{"compound": "C4Lu3Ni", "space_group": "Immm", "system": "neutral Lu vacancy, lutetium chemical potential at its upper limit", "method": "ML-DFT (r2SCAN)", "defect formation energy [eV]": 3.93}
{"compound": "RuScSi", "space_group": "Pnma", "system": "neutral Si vacancy, silicon chemical potential at its upper limit", "method": "ML-DFT (r2SCAN)", "defect formation energy [eV]": 3.69}